Surrogate-model predictions

Task: estimate the surrogate HSE06 result for the As_C-Cr_i pair in 4H-SiC (P63mc).
Answer: binding energy of the pair in charge state +3 -0.78 eV

Q: What does ML-predicted HSE06 give for the Mg_Ga substitutional defect adjacent to Ti substituting for Ga in wurtzite GaN (P63mc)?
A: The binding energy (positive if they attract) (Mg_Ga(-1) + Ti_Ga(+1) → Mg_Ga–Ti_Ga(0)) is 0.6 eV.

Task: estimate the ML-predicted HSE06 result for the Be_Ga-P_As complex in zinc-blende GaAs.
Answer: binding energy of the complex formed via Be_Ga(-1) + P_As(0) → Be_Ga–P_As(-1) -0.01 eV

Task: estimate the estimated HSE06 result for the V_B-Na_i pair in bulk hexagonal BN.
Answer: reaction energy gain for v_B(-2) + Na_i(+1) → v_B–Na_i(-1) 5.01 eV

Q: What does ML-predicted HSE06 give for the Te_O-N_i pair in α-quartz SiO2 (P3221)?
A: The complex binding energy with E_F at mid-gap is 0.95 eV.

Task: estimate the surrogate HSE06 result for Y replacing a Hf atom paired with interstitial Cu in ferroelectric orthorhombic HfO2.
Answer: binding energy (positive if they attract) (Fermi level at the host's own trapped hole's level) 0.17 eV

Q: What does ML-estimated HSE06 give for substitutional Cl on the Te site and a single F interstitial side by side in ZnTe (F-43m)?
A: The neutral binding energy is 2.86 eV.

Q: What does ML-HSE06 give for one Li atom in place of a host Zr atom and a single Ca atom replacing Zr side by side in monoclinic ZrO2?
A: The energy lowering upon pairing, Ca_Zr(-2) + Li_Zr(-3) → Ca_Zr–Li_Zr(-5) is -0.87 eV.

Q: What does estimated HSE06 give for the nearest-neighbour configuration of Mo at a site normally held by In and Al on the In sublattice in bixbyite In2O3 (Ia-3)?
A: The binding energy with the Fermi level at the conduction band's bottom is 0.01 eV.

Task: estimate the surrogate HSE06 result for Fe substituting for Si paired with a Hf atom occupying a Si site in beta-Si3N4 (P63/m).
Answer: binding energy for all-neutral constituents 0.32 eV

Task: estimate the surrogate HSE06 result for a single O vacancy directly beside Be at a site normally held by Zr in Hf0.5Zr0.5O2 in hafnia's polar orthorhombic form, with Hf and Zr in alternate (001) planes.
Answer: binding energy with the Fermi level at mid-gap 2 eV

Q: What does ML-predicted HSE06 give for the Li_i-O_i complex in cubic diamond (C)?
A: The binding energy in the neutral charge state is 2.19 eV.